Output of a DFT surrogate for known or invented materials (not first-principles results):

## rhombohedral Zn2TeSe in No. 160
ML-r2SCAN and r2SCAN+rVV10 results
static relative permittivity: 10.1

## ZrSc2Co2BRh in R3m
ML-r2SCAN meta-GGA results
estimated bandgap energy: 0.00 eV

## monoclinic Pb2CaMoO6(10-2) in No. 14, from the bulk band edges
ML-HSE06 hybrid DFT results
ionization potential: 5.81 eV

## Pd in Fm-3m, dilute Cr solute
ML-r2SCAN meta-GGA results
enthalpy of solution from the pure element: -0.69 eV

## Ba(110) coating on ThO2(110)
ML-r2SCAN+rVV10 results
remark: this method failed a lab check
work of separation: 1.01 J/m²

## SrVSbO6 in P-31c
ML-r2SCAN meta-GGA results
electronic dielectric constant: 4.37

## triclinic Ag3Au2 in No. 2
ML-r2SCAN meta-GGA results
estimated bandgap energy: 0.00 eV

## orthorhombic LiInSeS in No. 24, selenium vacancy defect (Vac_Se)
ML-DD-RSH-CAM results
remark: further charges may be stable
acceptor level (−/0) above Ev: 3.30 eV